| formula | space group | case | theory | diffusion energy barrier [eV] |
|---|---|---|---|---|
| monoclinic RbSbOSe | Cc, monoclinic | oxygen vacancy diffusion, ion charge: -2, path: the easiest | ML-HSE06 on a learned potential's paths | 0.50 |
| Ba3CrTa2O9 | I4/m | Ta migration by the vacancy mechanism, charge: 3, path: the easiest | ML-r2SCAN+U on a learned potential's paths | 3.66 |
| CuFe(CO3)2 | P21 | Cu migration by the vacancy mechanism, charge: 2, path: the easiest | ML-r2SCAN+U on a learned potential's paths | 1.16 |
| rhombohedral EuMn(CO$_{3}$)$_{2}$ | R$\bar{3}$, rhombohedral | oxygen vacancy diffusion, ion charge: -2, path: the easiest | ML-r2SCAN+U on a learned potential's paths | 0.72 |
| monoclinic Ti$_{2}$Ta$_{2}$C$_{3}$ | C2/m, monoclinic | carbon vacancy diffusion, path: the easiest | ML-r2SCAN on a learned potential's paths | 4.23 |
| tetragonal RaSr$_{3}$Ti$_{4}$O$_{12}$ | P4/mmm, tetragonal | oxygen vacancy diffusion, ion charge: -2, path: the easiest | ML-HSE06 on a learned potential's paths | 0.56 |
| monoclinic Ni$_{2}$P$_{5}$O$_{15}$ | P2/c, monoclinic | oxygen vacancy diffusion, path: the easiest | ML-r2SCAN+U on a learned potential's paths | 0.92 |
| tetragonal CaRh$_{2}$P$_{2}$ | I4/mmm, tetragonal | calcium vacancy diffusion, path: the easiest | ML-r2SCAN on a learned potential's paths | 3.01 |